Output of a DFT surrogate for known or invented materials

Compound  Space group  Method  Cohesion energy [eV per atom]
trigonal Zr$_{8}$Mn$_{2}$N$_{5}$  P$\bar{3}$m1  ML-r²SCAN  6.4
orthorhombic AuSi  Cmcm  ML-r²SCAN  4.0
tetragonal MnSn$_{2}$SbS$_{5}$  P4/mmm  ML-r2SCAN+rVV10  3.6
Fe4Ru3Ga  R-3m  ML-r²SCAN  5.1
monoclinic Cs$_{3}$Sb$_{2}$CO$_{3}$F$_{11}$  P2$_{1}$/m  ML-r²SCAN  4.1
La3Pd6In5  Immm  ML-r²SCAN  4.2
monoclinic Y$_{2}$Ni$_{2}$Si  C2/c  ML-r²SCAN  5.1
K2Al2Si3O10  Fdd2  ML-r²SCAN  6.0